{"compound": "triclinic Li7Ge2", "space_group": "P-1", "method": "ML-PBEsol", "phonon-limited resistivity at 300 K [μΩ cm]": 63}
{"compound": "HfFe2Al5", "space_group": "I4/mmm", "method": "ML-r2SCAN", "phonon-limited resistivity at 300 K [μΩ cm]": 26.3}
{"compound": "cubic CdAuGe", "space_group": "F-43m", "method": "ML-r2SCAN", "phonon-limited resistivity at 300 K [μΩ cm]": 16.2}
{"compound": "monoclinic Bi2NbTi", "space_group": "P2_1/m", "method": "ML-r2SCAN", "phonon-limited resistivity at 300 K [μΩ cm]": 38.5}
{"compound": "triclinic Ni6RbK3Sb4", "space_group": "P-1", "method": "ML-r2SCAN", "phonon-limited resistivity at 300 K [μΩ cm]": 55}
{"compound": "orthorhombic Al3FeZr", "space_group": "Pnma", "method": "ML-r2SCAN", "phonon-limited resistivity at 300 K [μΩ cm]": 62}
{"compound": "monoclinic MnPtLu", "space_group": "C2", "method": "ML-r2SCAN", "phonon-limited resistivity at 300 K [μΩ cm]": 73}
{"compound": "tetragonal Sc4Si3AsTe4", "space_group": "P-42m", "method": "ML-r2SCAN", "phonon-limited resistivity at 300 K [μΩ cm]": 17.5}
{"compound": "tetragonal Ga3AlTi12S8", "space_group": "I-4", "method": "ML-r2SCAN", "phonon-limited resistivity at 300 K [μΩ cm]": 114}
{"compound": "monoclinic NiSrGe2", "space_group": "C2/m", "method": "ML-r2SCAN", "phonon-limited resistivity at 300 K [μΩ cm]": 32.8}
{"compound": "rhombohedral Ga5Sc2Mg4N", "space_group": "R-3c", "method": "ML-r2SCAN", "phonon-limited resistivity at 300 K [μΩ cm]": 36.1}
{"compound": "SmCo2In", "space_group": "Pmma", "method": "ML-PBEsol", "phonon-limited resistivity at 300 K [μΩ cm]": 67}
{"compound": "monoclinic Cr6NiGe8Pt", "space_group": "P2/c", "method": "ML-PBEsol", "phonon-limited resistivity at 300 K [μΩ cm]": 109}
{"compound": "ScPd2In", "space_group": "Fm-3m", "method": "ML-r2SCAN", "phonon-limited resistivity at 300 K [μΩ cm]": 17.3}
{"compound": "Nb10Mo18C5N5", "space_group": "P4/mmm", "method": "ML-r2SCAN", "phonon-limited resistivity at 300 K [μΩ cm]": 27.4}
{"compound": "hexagonal RhBaSi3", "space_group": "P-6m2", "method": "ML-r2SCAN", "phonon-limited resistivity at 300 K [μΩ cm]": 33.5}
{"compound": "orthorhombic PdMgZr", "space_group": "Pnma", "method": "ML-r2SCAN", "phonon-limited resistivity at 300 K [μΩ cm]": 48}
{"compound": "rhombohedral YFe7SbPdRh2", "space_group": "R3", "method": "ML-r2SCAN", "phonon-limited resistivity at 300 K [μΩ cm]": 40.6}
{"compound": "orthorhombic Cr3AlCe3SiB12", "space_group": "Pmn2_1", "method": "ML-r2SCAN", "phonon-limited resistivity at 300 K [μΩ cm]": 59}
{"compound": "La3Be2Si4", "space_group": "C2/m", "method": "ML-r2SCAN", "phonon-limited resistivity at 300 K [μΩ cm]": 44.8}
{"compound": "RbHf3S6", "space_group": "P-3m1", "method": "ML-r2SCAN", "phonon-limited resistivity at 300 K [μΩ cm]": 101}
{"compound": "cubic Mg24Dy5", "space_group": "I-43m", "method": "ML-PBEsol", "phonon-limited resistivity at 300 K [μΩ cm]": 53}
{"compound": "tetragonal Al4Be16Rh3Zr", "space_group": "I-4", "method": "ML-r2SCAN", "phonon-limited resistivity at 300 K [μΩ cm]": 26.6}
{"compound": "trigonal Be2ZrC2", "space_group": "P-3m1", "method": "ML-r2SCAN", "phonon-limited resistivity at 300 K [μΩ cm]": 19.0}